{"compound": "(110) cubic ordered NdSb0.75As0.25 surface", "space_group": "Pm-3m, #221", "method": "ML-r²SCAN+rVV10", "surface energy σ [J m⁻²]": 1.07}
{"compound": "tetragonal Ba2Mg13In5B2Ru2", "space_group": "I4/mmm, #139", "method": "ML-HSE06", "predicted band-gap energy [eV]": 0.00}
{"compound": "tetragonal Li9BeAl2Te7S", "space_group": "I-4, #82", "system": "for T = 300 K", "method": "ML-r²SCAN+rVV10", "κL (isotopically pure) [W/(m·K)]": 3.16}
{"compound": "(010) orthorhombic Pd8ZnAl2 surface", "space_group": "Immm, #71", "method": "ML-RPBE", "RPBE adsorption energy of CO [eV]": -1.25}
{"compound": "a-La0.9Sm0.1O1.5/Si", "method": "ML-r²SCAN with hybrid band edges", "remark": "a learned potential made the glass; this method failed a lab check; 4f levels left out", "electron tunneling barrier [eV]": 1.75}
{"compound": "tetragonal PdV4Zn", "space_group": "P4/mmm, #123", "method": "ML-r²SCAN", "compression modulus [GPa]": 151}
{"compound": "orthorhombic WSi", "space_group": "Cmcm, #63", "method": "ML-r²SCAN", "electrical resistivity at 300 K [micro-ohm cm]": 25.8}
{"compound": "(105) orthorhombic Hf3N2 surface", "space_group": "Immm, #71", "method": "ML-r²SCAN+rVV10", "workfunction [eV]": 3.20}
{"compound": "tetragonal ordered Ca0.5Ba0.5O", "space_group": "I-42d, #122", "method": "ML-r²SCAN", "formation energy from the elements [eV/atom]": -2.83}
{"compound": "tetragonal Na2ZnGeTe4", "space_group": "I-4, #82", "method": "ML-r²SCAN+rVV10", "me* [m₀]": 0.61}
{"compound": "monoclinic Ag2MgPdF6", "space_group": "C2/m, #12", "method": "ML-r²SCAN", "me* [m₀]": 7.8}
{"compound": "(21-30) hexagonal LaCoO3 surface", "space_group": "P6_3/mmc, #194", "system": "from the bulk band edges", "method": "ML-r²SCAN", "E_vac − E_VBM [eV]": 5.31}